Q: What does ML-r2SCAN with HSE06 band edges give for Ti vacancy in MnTiO3 [P4mm] (remark: further charges may be stable)?
A: The transition level above valence band (+1/0) is 0.41 eV.

Q: What does ML-HSE06 give for amorphous Si43Sr31Al26 oxide (remark: a learned potential made the glass)?
A: The estimated gap with tail states is 5.37 eV.

Task: estimate the ML-r2SCAN+rVV10 result for non-crystalline Sn–Sb–Se (14 at.% Sn, 41 at.% Sb and 45 at.% Se) (remark: a learned potential made the glass).
Answer: density 5.63 g/cm³

Q: What does ML-r2SCAN on a learned potential's paths give for migration of the Ti vacancy in Sr2VTi3 [#166] (path: the easiest)?
A: The migration barrier is 0.74 eV.

Task: estimate the ML-r2SCAN result for the (100) surface of ULi2Te2O10 [#12] (from the bulk band edges).
Answer: ionization energy 7.24 eV

Task: estimate the ML model of a dielectric-dependent hybrid + spin-orbit coupling result for the interface of YScO3 with AgNb0.75Sb0.25O3 on BaSn0.5Ti0.5O3(001) (remark: this method failed a lab check).
Answer: electron barrier from the first layer into the second -3.36 eV

Q: What does ML-HSE06 give for the point defect Zn_Cu in cuprite copper(I) oxide (remark: further charges may be stable)?
A: The transition level above valence band (0/-1) is 1.89 eV.

Task: estimate the ML-r2SCAN result for In2Ba8Se [#156].
Answer: estimated band gap 0.00 eV

Task: estimate the ML-HSE06 result for non-crystalline Ta-Si-Sc-O-N (cation ratio Ta:Si:Sc = 40:35:25, N/(N+O) = 0.37) (remark: a learned potential made the glass).
Answer: estimated gap with tail states 3.54 eV

Task: estimate the ML model of a dielectric-dependent hybrid + spin-orbit coupling result for the interface of NaTaO3 with NaTa0.25Nb0.75O3 on KTaO3(001) (remark: this method failed a lab check).
Answer: electron barrier from the first layer into the second -0.63 eV

Task: estimate the ML-r2SCAN+rVV10 result for amorphous Al86Co14 oxide (remark: a learned potential made the glass).
Answer: Young's modulus 159 GPa

Q: What does ML-r2SCAN give for ordered Rb2Sn0.75Ge0.25F4 [#21]?
A: The electronic permittivity is 2.42.

Task: estimate the ML-HSE06 result for the (010) surface of C6H6CdN10O2S [P-1] (from the bulk band edges).
Answer: ionization energy 6.58 eV

Q: What does ML-r2SCAN give for non-crystalline Si-Sr-O-N (cation ratio Si:Sr = 78:22, N/(N+O) = 0.12) (remark: a learned potential made the glass)?
A: The estimated gap with tail states is 3.70 eV.

Task: estimate the ML-r2SCAN result for crystalline Hf3Au on amorphous ZrO2 with 2 O/nm² between them (remark: a learned potential made the glass).
Answer: unrelaxed work of separation 4.38 J/m²

Q: What does ML-r2SCAN+rVV10 give for NbAlRu3Se8 [P63]?
A: The bulk modulus is 90 GPa.

Q: What does ML-r2SCAN+rVV10 give for KSrP [P4/nmm]?
A: The electron effective mass is 0.30 electron masses.

Task: estimate the ML-r2SCAN with HSE06's shift result for non-crystalline SiYAlOx (Si:Y:Al = 47:33:20) (remark: a learned potential made the glass; this method failed a lab check).
Answer: estimated Tauc gap 6.38 eV

Q: What does ML-r2SCAN+rVV10 give for non-crystalline Ga–Ge–Sb–Te (47 at.% Ga, 20 at.% Ge, 18 at.% Sb and 15 at.% Te) (remark: a learned potential made the glass)?
A: The Young's modulus is 57 GPa.

Q: What does ML-r2SCAN give for W at infinite dilution in tin [#141]?
A: The heat of solution from its element is 3.08 eV.

Q: What does ML-r2SCAN+rVV10 give for Y2SrBaS5 [#63] (remark: without LO-TO splitting)?
A: The highest zone-center phonon is 350 cm⁻¹.

Task: estimate the ML model of a learned potential result for amorphous Ge19Sb8Te33S40.
Answer: density 4.11 g/cm³

Q: What does ML-r2SCAN+rVV10 with HSE06 band edges give for the point defect Cl_Te in antimony(III) telluride [#62] (in the growth that favours it most) (remark: further charges may be stable)?
A: The formation energy with Fermi level in mid gap is 0.38 eV.

Q: What does ML-r2SCAN give for the neutral point defect V_Pt in PdPtSe2 [#12] (Pt-rich)?
A: The formation energy is 1.53 eV.

Q: What does ML-r2SCAN+rVV10 with HSE06 band edges give for Fm-3m Ar(100) on Pca21 ZrO2(100)?
A: The valence offset (film less substrate) is -2.87 eV.

Q: What does ML-r2SCAN+rVV10 give for In(101) on YB-ended YB2(11−21) (aluminium diboride structure) (remark: this method failed a lab check)?
A: The work of separation is 1.85 J/m².

Q: What does ML-r2SCAN give for Co10O13 [C2/m]?
A: The formation energy is -1.22 eV per atom.

Task: estimate the ML-r2SCAN+U+rVV10 result for Fe7S12H4 [#8].
Answer: estimated band gap 0.63 eV

Task: estimate the ML-r2SCAN result for GdNbSiN4 [Cc].
Answer: hole mass 1.79 m_e

Task: estimate the ML-HSE06 result for Pd2Tl3YAc2S10 [#12].
Answer: estimated band gap 0.89 eV

Task: estimate the ML-HSE06 result for Al2SiBi4Te8S12 [P21212].
Answer: electronic permittivity 9.5

Q: What does ML-r2SCAN+rVV10 with HSE06 band edges give for the point defect Li_Cd in SrCd4Se5 [#82] (in the growth that favours it most) (remark: further charges may be stable)?
A: The formation energy with Fermi level in mid gap is 0.41 eV.